Estimated by a model fitted to DFT

Zn(0001)/Mo-terminated CuAl2-type Mo₂B(001) | ML-predicted r2SCAN+rVV10 (remark: this method has passed no lab check, and failed one on pairs that react) | work of separation: 3.3 J/m²
TaB₂(0001) [P6/mmm]/ZrRh₃(111) [Pm3̄m] interface | ML-predicted r2SCAN+rVV10 | work of separation: 5.5 J/m²
ScSb(100) [Fm3̄m]/NbGa₃(001) [I4/mmm] interface | ML-predicted r2SCAN+rVV10 | work of separation: 1.7 J/m²
Pm-3m LuPd(110) on P63/mmc CuS(0001) | ML-predicted r2SCAN+rVV10 | work of separation: 2.7 J/m²